La2TiAuO [P4/mmm, #123] was studied in ML-r²SCAN, where its perceptual lightness L* equals 79.2. Within ML-r²SCAN+rVV10, NaLiNb2Te4 [C2/m] is found to have a perceptual lightness L* of 65.8. PrIrRh5 [P4/mmm] was studied in ML-r²SCAN, where its perceptual lightness L* equals 85.2. Within ML-r²SCAN, Ca2Ag3Ga6 [P-62m, #189] is found to have a perceptual lightness L* of 82.4. TiMgAu [P-62m, #189] was studied in ML-r²SCAN, where its perceptual lightness L* equals 80.0. Within ML-r²SCAN, Hf3CuLa2Zn3 [P-62m] is found to have a perceptual lightness L* of 81.5. PtIr2Sn [P4/mmm, #123] was studied in ML-r²SCAN, where its perceptual lightness L* equals 82.1. Within ML-r²SCAN, ScZrMn4 [F-43m] is found to have a perceptual lightness L* of 78.4. BaMgAg2Si [R3, #146] was studied in ML-r²SCAN, where its perceptual lightness L* equals 77.2. LaY3Sc12Zn6Hg2 [Amm2, #38] was studied in ML-r²SCAN, where its perceptual lightness L* equals 77.4. YIr2Ga2 [R-3m, #166] was studied in ML-r²SCAN, where its perceptual lightness L* equals 79.6. Within ML-r²SCAN, zirconium diarsenide [I4/mcm, #140] is found to have a perceptual lightness L* of 75.4.